Neural-network predictions for real and hypothetical materials (not first-principles results):

With ML-HSE06, we obtain for GaSbN2 (P3m1, #156) an electronic dielectric constant of 7.05.

With ML-r2SCAN+rVV10, we obtain for monolayer MoSSe (S side down) on WSi2(110) an energy per unit area to separate the interface into unrelaxed slabs of 1.08 J m⁻².

With ML-r2SCAN+rVV10, we obtain for NaMgAs(001) [P4/nmm] grown on PtCoO2(01-12) [R-3m] (remark: this method failed a lab check) a work per unit area to separate the interface into two free surfaces of 0.85 J m⁻².

With ML-r2SCAN, we obtain for Sr2Al12Si5Pb4 (I4/mmm, #139) an elastic shear modulus of 25.3 GPa.